compound & space group & theory & result \\
\hline
Ca2 F11 Sb1 Si1 & C2/c & ML-r²SCAN, quasi-harmonic to first order & average linear CTE at 300 K (r2SCAN) 18.4 10⁻⁶/K \\
C2 Ta2 Ti1 & Immm & ML-r²SCAN, quasi-harmonic to first order & average linear CTE at 300 K (r2SCAN) 4.5 10⁻⁶/K \\
Ca1 Ga1 Nb3 Ni1 & C2/c & ML-r²SCAN, quasi-harmonic to first order & average linear CTE at 300 K (r2SCAN) 8.6 10⁻⁶/K \\
Ge7 Ir3 & Im$\bar{3}$m & ML-DFT-r2SCAN & average linear thermal expansion coefficient at 300 K 9.3 10⁻⁶/K \\
Lu2 Mo1 O15 W3 & P2$_1$ & ML-r²SCAN, quasi-harmonic to first order & average linear CTE at 300 K (r2SCAN) 7.1 10⁻⁶/K \\
B1 Mg3 O7 P1 & P2$_1$ & ML-DFT-r2SCAN & average linear thermal expansion coefficient at 300 K 7.0 10⁻⁶/K \\
B6 Lu1 Sc1 Zn1 & Cmmm & ML-r²SCAN, quasi-harmonic to first order & average linear CTE at 300 K (r2SCAN) 7.7 10⁻⁶/K \\
Al16 Ge1 P15 & P3m1 & ML-r²SCAN, quasi-harmonic to first order & average linear CTE at 300 K (r2SCAN) 4.0 10⁻⁶/K \\
Fe2 Mn1 Pd6 & C2/m & ML-r²SCAN, quasi-harmonic to first order & average linear CTE at 300 K (r2SCAN) 13.4 10⁻⁶/K \\
Mg1 Mn4 S5 & I4/m & ML-r²SCAN, quasi-harmonic to first order & average linear CTE at 300 K (r2SCAN) 15.4 10⁻⁶/K \\
CeCoSb & P-62m & ML-DFT-r2SCAN & average linear thermal expansion coefficient at 300 K 13.8 10⁻⁶/K \\
Bi1 Ni3 & I4/mmm & ML-r²SCAN, quasi-harmonic to first order & average linear CTE at 300 K (r2SCAN) 16.0 10⁻⁶/K \\
Ga2 S7 V4 & C2/m & ML-r²SCAN+rVV10 & average linear thermal expansion coefficient at 300 K 13.6 10⁻⁶/K \\
BaCaZr2Ge3Pb3O15 & P3m1 & ML-r²SCAN, quasi-harmonic to first order & average linear CTE at 300 K (r2SCAN) 7.4 10⁻⁶/K \\
Ca1 Mg1 Te2 Zn20 & R3 & ML-r²SCAN, quasi-harmonic to first order & average linear CTE at 300 K (r2SCAN) 22.4 10⁻⁶/K \\
Al1 As2 Na1 S6 & P$\bar{3}$1c & ML-r²SCAN+rVV10, quasi-harmonic to first order & average linear CTE at 300 K (r2SCAN) 15.9 10⁻⁶/K \\